Estimates from a network trained on simulations for possibly hypothetical materials (not first-principles results).

Pd(001) on PdCoO2(01−11) (delafossite structure) by ML-r²SCAN+rVV10 (remark: this method failed a lab check) -> ideal work of separation (W_sep) 2.30 J m-2
β-Al1.5In0.5O3/β-In0.25Ga1.75O3 heterojunction, pseudomorphic on β-Ga2O3(010) by an ML model of a dielectric-dependent hybrid + spin-orbit coupling (remark: this method failed a lab check) -> conduction band lineup (β-In0.25Ga1.75O3 measured from β-Al1.5In0.5O3) -1.05 eV
CaP2O6 in C2/m, monoclinic by ML-DD-r²SCANH -> predicted VBM–CBM gap 10.16 eV
NaCdBr3 in R-3, rhombohedral by ML-r²SCAN+rVV10 -> m_h* 3.03 m_e
LiMo3O4 in Pbcm, orthorhombic by ML-r2SCAN -> predicted VBM–CBM gap 0.00 eV
Zr20ScTi3Zn16 in P6322, (10-10) surface by ML-r2SCAN -> E_surf 1.79 J m-2
SrCdCN2F2 in Cmm2, orthorhombic by ML-r2SCAN -> optical dielectric constant 3.04
RbNd2CuS4 in Cmcm, orthorhombic by ML-r2SCAN -> ε(0) 14.4